# Approximate values from a learned model for materials that may not exist (not simulated directly)

ML-r²SCAN predicts that Sr8Ag3Au2 (space group Cmmm) has a resistivity ρ at 300 K of 43.9 micro-ohm cm.
ML-r²SCAN gives melt-quenched amorphous Ta$_2$O$_5$–TiO$_2$–Y$_2$O$_3$ (45.9 mol% Ta$_2$O$_5$, 49.6 mol% TiO$_2$, 4.5 mol% Y$_2$O$_3$) (remark: a learned potential made the glass) a static dielectric constant ε$_0$ of 21.9.
ML-r²SCAN predicts that HfScGd$_2$CaKO$_8$ (space group P$\bar{4}$2$_1$m) has a bulk elastic modulus of 111 GPa.
ML-r²SCAN predicts that ZrPdLi$_4$O$_6$ (space group Cmce) has an estimated bandgap energy of 2.08 eV.
ML-r²SCAN with HSE06 band edges predicts that interstitial F in ScWN3 (space group P21/m) (in the growth that favours it most) (remark: further charges may be stable) has a formation energy with the Fermi level at midgap of 2.48 eV.
ML-r²SCAN+rVV10 gives melt-quenched amorphous Al$_2$O$_3$–HfO$_2$–SiO$_2$ (38.9 mol% Al$_2$O$_3$, 44.4 mol% HfO$_2$, 16.7 mol% SiO$_2$) (remark: a learned potential made the glass) a Young's modulus of elasticity of 141 GPa.
ML-r²SCAN predicts that melt-quenched amorphous Se$_{90}$Ge$_{10}$ (remark: a learned potential made the glass) has a static dielectric constant ε$_0$ of 8.0.
ML-r²SCAN with HSE06 band edges predicts that Pd3Pb on AlGaN2(0001) (remark: this method failed a lab check) has an n-type SBH of 1.78 eV.